Estimated by a model fitted to DFT

ML-predicted hybrid DFT (HSE06) gives a Nb–Ta defect pair (Nb_Zr–Ta_Zr) in monoclinic ZrO₂ a binding energy (positive if they attract) (Nb_Zr(-1) + Ta_Zr(+1) → Nb_Zr–Ta_Zr(0)) of 0.26 eV.